Machine-learning estimates, not calculations

Crystal; Symmetry; Case; Method; Migration barrier [eV]
ZrSiO4; I41/amd; Pd migration by the interstitial mechanism, zircon-type, charge 0; ML-estimated r2SCAN; 0.14